Rough figures, taken from calculations and perturbed at random.

Next is Al substituting for Ge or Si at the Si$_{0.5}$Ge$_{0.5}$/Si(111) heterointerface (impurity sheet density 0.65×10¹⁴ cm⁻²) (remark: the alloy is an ordered stand-in), where approximate r2SCAN puts the segregation energy (from the interior of Si) at -0.18 eV.
Note on an interstitial bromine impurity at the film-substrate interface of Si$_{0.5}$Ge$_{0.5}$ on Si(111) (impurity sheet density 1.95×10¹⁴ cm⁻²) (remark: another sort of site lies lower; the alloy is an ordered stand-in): segregation energy (from the interior of Si) with approximate r2SCAN is about -0.29 eV.
The approximate r2SCAN number for the segregation energy (from the interior of Si0.25Ge0.75) of substitutional N on Ge or Si sites at the Ge/Si$_{0.25}$Ge$_{0.75}$(001) interface (impurity sheet density 0.79×10¹⁴ cm⁻²) (remark: another sort of site lies lower; the alloy is an ordered stand-in) is 0.0 eV.
Approximate r2SCAN | Bi in place of N at the interface of Al0.25Ga0.75N on GaN(0001) (0.95×10¹⁴ per cm²) | segregation energy (from the interior of GaN) | about 0.0 eV
Going by approximate r2SCAN, the segregation energy (from the interior of In0.5Ga0.5P) for substitutional N on the As or P site at the In$_{0.5}$Ga$_{0.5}$P/GaAs(001) heterointerface (impurity sheet density 1.56×10¹⁴ cm⁻²) should be about 0.02 eV.
[approximate r2SCAN] The segregation energy (from the interior of Al0.25Ga0.75As) for interfacial As-site N in the Al$_{0.25}$Ga$_{0.75}$As/GaAs(001) heterostructure (impurity sheet density 1.56×10¹⁴ cm⁻²) is 0.05 eV.
System: Al in place of Ga or In at the interface of In0.5Ga0.5As on InP(001) (0.72×10¹⁴ per cm²); functional: approximate r2SCAN; segregation energy (from the interior of In0.5Ga0.5As): about -0.23 eV.
If approximate r2SCAN is used for Pb substituting for Ge or Si at the Ge/Si(001) heterointerface (impurity sheet density 0.84×10¹⁴ cm⁻²), the resulting segregation energy (from the interior of Ge) is about -0.1 eV.
Note on N in place of Ge or Si at the interface of Si0.5Ge0.5 on Si(111) (1.95×10¹⁴ per cm²) (remark: another sort of site lies lower; the alloy is an ordered stand-in): segregation energy (from the interior of Si0.5Ge0.5) with approximate HSE06 is -0.31 eV.
The segregation energy (from the interior of In0.5Ga0.5P) that approximate HSE06 assigns to Sb in place of As or P at the interface of In0.5Ga0.5P on GaAs(001) (1.56×10¹⁴ per cm²) is about -0.1 eV.
The table lists the approximate r2SCAN segregation energy (from the interior of GaAs) for an interstitial copper impurity at the film-substrate interface of GaAs on Ge(110) (impurity sheet density 1.46×10¹⁴ cm⁻²) (remark: another sort of site lies lower) as about -0.3 eV.
[approximate HSE06] The segregation energy (from the interior of Si) for an interstitial fluorine impurity at the film-substrate interface of Si$_{0.5}$Ge$_{0.5}$ on Si(110) (impurity sheet density 1.19×10¹⁴ cm⁻²) (remark: the alloy is an ordered stand-in) is 0.0 eV.
The segregation energy (from the interior of Si) that approximate HSE06 assigns to C in place of Ge or Si at the interface of Ge on Si(111) (1.95×10¹⁴ per cm²) is about -0.1 eV.
Entry for Fe in place of Ga or In at the interface of In0.5Ga0.5P on GaAs(001) (1.56×10¹⁴ per cm²): approximate r2SCAN segregation energy (from the interior of In0.5Ga0.5P) = 0.00 eV.
Note on nitrogen replacing germanium or silicon at the interface of Si$_{0.5}$Ge$_{0.5}$ grown on (001)-oriented germanium (impurity sheet density 1.55×10¹⁴ cm⁻²) (remark: another sort of site lies lower; the alloy is an ordered stand-in): segregation energy (from the interior of Ge) with approximate r2SCAN is about -0.5 eV.
The approximate r2SCAN segregation energy (from the interior of Si0.75Ge0.25) for substitutional S on Ge or Si sites at the Si/Si$_{0.75}$Ge$_{0.25}$(001) heterointerface (impurity sheet density 1.66×10¹⁴ cm⁻²) (remark: the alloy is an ordered stand-in) is about 0.02 eV.
Turning to C in place of Ge or Si at the interface of Si on Si0.75Ge0.25(001) (1.66×10¹⁴ per cm²) (remark: the alloy is an ordered stand-in), the approximate r2SCAN segregation energy (from the interior of Si) amounts to -0.05 eV.
System: substitutional Te on the As or P site at the In$_{0.5}$Ga$_{0.5}$As/InP(001) heterointerface (impurity sheet density 1.43×10¹⁴ cm⁻²); functional: approximate r2SCAN; segregation energy (from the interior of InP): -0.10 eV.
